Neural-network predictions for real and hypothetical materials (not simulated directly).

We ran ML-r²SCAN+rVV10 on a learned potential's paths on tantalum vacancy diffusion in ZnTaO3 (zinc tantalum oxide) (space group P-31m) (ion charge: 3, path: the easiest) and found that its migration barrier is 2.56 eV.

When aluminum incorporated on the zinc sublattice in Li4Zn2GaS6 (lithium zinc gallium sulfide) (space group P-1) is calculated with ML-hybrid DFT (HSE06) (remark: further charges may be stable), the transition level above valence band (+1/0) is 1.97 eV.

When BaTiP2O8 (space group C2/c) is calculated with ML-DFT (r2SCAN), the mean lattice thermal conductivity with one isotope of each element at 300 K by the Boltzmann equation in r2SCAN is 2.19 W/(m K).

When the PtTe2 monolayer/Mo(110) interface is calculated with ML-r²SCAN+rVV10, the unrelaxed work of separation is 1.95 J/m².

We ran ML-r²SCAN+rVV10 with HSE06 band edges on a film of PdCoO2(0001) on Rh2S3(100) (remark: this method failed a lab check) and found that its electron barrier is 0.42 eV.

We ran ML-DFT (r2SCAN) on the (111) surface of TaAl2Ge (space group P4/mmm) and found that its surface energy is 0.62 J/m2.

We ran ML-r²SCAN with HSE06's shift on amorphous Se0.66Sb0.22Ge0.12 (remark: a learned potential made the glass; this method failed a lab check) and found that its predicted Tauc gap is 1.57 eV.

When CuPdBi intermetallic (space group F-43m) is calculated with ML-r²SCAN+rVV10, the predicted band gap is 0.00 eV.

We ran ML-r²SCAN+U on MgV3O7 (magnesium vanadium oxide) (space group Pnma) and found that its formation energy is -2.60 eV/atom.

When Mn3Ti11C2O30 (space group P63mc) is calculated with ML-hybrid DFT (HSE06), the predicted band gap is 1.97 eV.

We ran ML-r²SCAN+rVV10 with HSE06 band edges on a cubic HfO2(111)/YInO3(10-10) junction and found that its valence offset (film less substrate) is 0.00 eV.

We ran ML-DFT (r2SCAN) on Ba2ScNi3P4 (barium scandium nickel phosphide) (space group P-4m2) and found that its predicted band gap is 0.00 eV.